a-Ga–Si–Se (37 at.% Ga, 6 at.% Si and 57 at.% Se) was studied in an ML model of a learned potential, where its density equals 4.3 g/cm³.